compound; theory; remark; work of separation [J/m2]
CaO2(001) (I4/mmm)/CaMg2Bi2(0001) (P-3m1); ML-r2SCAN+rVV10; this method failed a lab check; 1.8
Ba5Nb4O15(0001) (P-3m1)/InVO4(010) (Cmcm); ML-r2SCAN+rVV10; this method failed a lab check; 0.4
MoS2(0001) (R3m)/SrN2O6(110) (Pa-3); ML-r2SCAN+rVV10; this method failed a lab check; 0.2
BeAl2O4(101) (Pnma)/SnO(001) (P4/nmm); ML-r2SCAN+rVV10; this method failed a lab check; 0.6
P4/mbm Hf3Si2(100) on Fm-3m MgO(100); ML-r2SCAN+rVV10; this method failed a lab check; 1.2
ErSb(100) (Fm-3m)/CdSiAs2(110) (I-42d); ML-r2SCAN+rVV10; this method failed a lab check; 0.6
Bi2O2S(021) (Pnnm)/HfSe2(0001) (P-3m1); ML-r2SCAN+rVV10; this method failed a lab check; 0.3
Im-3m W(110) on Pnma TiSi(110); ML-r2SCAN+rVV10; this method failed a lab check; 4.1
ThIr5(0001) (P6/mmm)/C(111) (Fd-3m), lattice match 3; ML-r2SCAN+rVV10; this method failed a lab check; 5.9
Al(111) (Fm-3m)/NbP(101) (I4_1md); ML-r2SCAN+rVV10; this method failed a lab check; 2.5
CaPdF6(01-12) (R-3)/GeSe(100) (Pnma); ML-r2SCAN+rVV10; this method failed a lab check; 0.5
K(110) (Im-3m)/CaF2(110) (Fm-3m); ML-r2SCAN+rVV10; this method failed a lab check; 0.4
Im-3m Nb(110) on Pnma BaI2(001); ML-r2SCAN+rVV10; this method failed a lab check; 0.8
FeAs2(010) (Pnnm)/ZrO2(110) (Pca2_1); ML-r2SCAN+rVV10; this method failed a lab check; 0.9
ZrO2(110) (Fm-3m)/Fe2B(211) (I4/mcm); ML-r2SCAN+rVV10; this method failed a lab check; 2.0
Ir4Si5(100) (P2_1/m)/MnBi(10-10) (P6_3/mmc); ML-r2SCAN+rVV10; this method failed a lab check; 1.7
Fm-3m Ag(100) on Pm-3m CuAu3(111); ML-r2SCAN+rVV10; this method failed a lab check; 2.3
P-3m1 La2O2S(0001) on R-3m Ti5Al2C3(0001); ML-r2SCAN+rVV10; this method failed a lab check; 2.5
Ir(111) (Fm-3m)/TiAlN2(001) (P4/mmm) [rock salt (100)]; ML-r2SCAN+rVV10; this method failed a lab check; 4.1
I4/mmm Sr2ZnN2(001) on Pm-3m SrTiO3(100), fit 3; ML-r2SCAN+rVV10; this method failed a lab check; 2.8
CaTe(100) (Fm-3m)/InSe(0001) (P6_3/mmc); ML-r2SCAN+rVV10; this method failed a lab check; 0.3
PdSe2(001) (Pbca)/BP(111)B (F-43m); ML-r2SCAN+rVV10; this method failed a lab check; 0.9
F-43m AlAs(100) on P-4m2 CdZnTe2(100) [zincblende (110)]; ML-r2SCAN+rVV10; this method failed a lab check; 0.9
P42/mnm GeO2(100) on R3c ZnSnO3(11-20); ML-r2SCAN+rVV10; this method failed a lab check; 2.5
Xe(110) (Fm-3m)/TaN(100) (Fm-3m), lattice match 2; ML-r2SCAN+rVV10; this method failed a lab check; 0.2
Co2AlSi2(0001) (P-3m1)/HfZrO4(101) (P-1) [baddeleyite (-101)]; ML-r2SCAN+rVV10; this method failed a lab check; 1.5
TaNi2(112) (I4/mmm)/ErMg(100) (Pm-3m); ML-r2SCAN+rVV10; this method failed a lab check; 3.9
Cs(110) (Im-3m)/Co2FeSi(110) (Fm-3m); ML-r2SCAN+rVV10; this method failed a lab check; 1.0
SiO2(101) (I-42d)/BaMg2P2(0001) (P-3m1); ML-r2SCAN+rVV10; this method failed a lab check; 1.8
PbSe(110) (Fm-3m)/CaTa4O11(10-12) (P6_322); ML-r2SCAN+rVV10; this method failed a lab check; 0.8
Fm-3m PbS(100) on I41/amd ScPO4(110), fit 2; ML-r2SCAN+rVV10; this method failed a lab check; 0.3
MoP2(010) (Cmc2_1)/Sr2Si(100) (Pnma), lattice match 3; ML-r2SCAN+rVV10; this method failed a lab check; 1.3